Surrogate-model predictions

Pm$\bar{3}$m LaSn$_{3}$(110)/Fm$\bar{3}$m PrH$_{2}$(111) interface
functional: ML-predicted r2SCAN+rVV10
W$_{sep}$: 1.32 J m-2

Ag(111) deposited on PbF$_{2}$(111)
functional: ML-predicted r2SCAN+rVV10
remark: this method failed a lab check: a work of adhesion's change between two substrates
W$_{sep}$: 0.57 J m-2

P6$_{3}$/mcm Zr$_{5}$Al$_{3}$C(10$\bar{1}$1)/Pnma PbBr$_{2}$(001) interface
functional: ML-predicted r2SCAN+rVV10
remark: this method failed a lab check: work of separation
W$_{sep}$: 1.44 J m-2

Fm$\bar{3}$m TbAs(100)/Fd$\bar{3}$m YNi$_{2}$(100) interface
functional: ML-predicted r2SCAN+rVV10
W$_{sep}$: 2.18 J m-2